Surrogate-model predictions

ML-HSE06 hybrid DFT gives a complex of an Al substitutional on Mo and a Ta substitutional on Mo (AlMo–TaMo) in 2H-MoS$_2$ (P6$_3$/mmc) a binding energy (neutral pair from neutral constituents, energy released on pairing) of -0.12 eV.

surrogate HSE06 hybrid DFT predicts that a complex of a Ge substitutional on Zr and interstitial Mn (Ge$_{Zr}$–Mn$_{i}$) in baddeleyite (ZrO$_2$) (remark: shallow levels aren't counted) has a trap level E$_t$ − E$_v$ (3+/2+) of 1.99 eV.

ML-predicted HSE06 hybrid DFT predicts that a complex of a Ge vacancy and interstitial K (V$_{Ge}$–K$_{i}$) in alpha-Ge (remark: shallow levels aren't counted) has a trap level E$_t$ − E$_v$ (2−/3−) of 0.5 eV.

estimated HSE06 hybrid DFT gives Pd diffusing interstitially in cubic ZnS (F$\bar{4}$3m) (zinc-blende, net charge 0) a migration barrier of 0.6 eV.

estimated HSE06 hybrid DFT predicts that a complex of a Mg substitutional on W and a N substitutional on S (MgW–NS) in 2H-WS$_2$ (remark: shallow levels aren't counted) has a trap level E$_t$ − E$_v$ (2−/3−) of 1.22 eV.

ML-predicted HSE06 hybrid DFT predicts that a complex of the O self-interstitial and interstitial vanadium in o-HfO$_2$ (Pca2$_1$) (remark: shallow levels aren't counted) has a trap level E$_t$ − E$_v$ (3+/1+) of 1.63 eV.

ML-predicted HSE06 hybrid DFT predicts that Cl on O's site next to Si on O's site in hexagonal La2O3 (P-3m1) has a binding energy (Cl$_{O}^{1+}$ + Si$_{O}^{2+}$ ⇌ (Cl$_{O}$–Si$_{O}$)$^{3+}$, energy released on pairing) of 0.33 eV.

ML-predicted HSE06 hybrid DFT predicts that a complex of a Ca substitutional on Sn and a Ga substitutional on Sn (CaSn–GaSn) in cassiterite (SnO$_2$) has a binding energy (Fermi energy at mid-gap, energy released on pairing) of 0.03 eV.

surrogate HSE06 hybrid DFT gives a complex of B on a lattice site and Ga on a lattice site (BSi–GaSi) in diamond cubic Si (Fd$\bar{3}$m) a binding energy (B$_{Si}^{1-}$ + Ga$_{Si}^{1-}$ + 2 h⁺ ⇌ (B$_{Si}$–Ga$_{Si}$)$^{0}$, energy released on pairing) of 0.2 eV.

surrogate HSE06 hybrid DFT predicts that a complex of a Ca substitutional on Al and interstitial vanadium in 2H-AlN has a binding energy (neutral pair from neutral constituents, energy released on pairing) of 4.19 eV.

ML-estimated HSE06 hybrid DFT predicts that Nb on In's site next to Re on In's site in bixbyite In2O3 (Ia-3) (remark: shallow levels aren't counted) has a trap level E$_t$ − E$_v$ (3+/2+) of 2.23 eV.

ML-predicted HSE06 hybrid DFT gives a complex of a Cu substitutional on Zn and a Hf substitutional on Zn (CuZn–HfZn) in cubic ZnTe (remark: shallow levels aren't counted) a trap level E$_t$ − E$_v$ (1+/1−) of 1.73 eV.